Machine-learning estimates for known or invented materials.

Within ML-DFT (r2SCAN), SnFe₂CdAg₄O₈ (P2/c) is found to have a mean linear CTE at room temperature of 7.0 ppm/°C.